Learned estimates of DFT results for real and hypothetical materials (not simulated directly):

Crystal, Space group, Method, Remark, Result
CaLa₄Ru, P2₁/m, ML-r2SCAN, -, Drude plasma energy ħΩ_p 1.93 eV
La2H2O4, Pbca, ML-HSE06, -, estimated VBM–CBM gap 5.93 eV
AlN(000-1)–Cr interface, -, ML-r2SCAN, -, γ_int 3.30 J/m2
amorphous Sc₀.₈Si₀.₂O₁.₁₆N₀.₂₉/AlGaAs₂, -, ML-r2SCAN with hybrid band edges, a learned potential made the glass; this method failed a lab check, conduction band offset (insulator relative to the semiconductor) 1.28 eV